Approximate values from a learned model for known or invented materials (not calculations).

Within ML-r2SCANh, K₂W₃O₁₀ [C2/c] (remark: without LO-TO splitting) is found to have a highest Γ-point phonon frequency of 996 1/cm.